* YScCTe [P63mc]: ML-r²SCAN reflectance trough wavelength 428 nm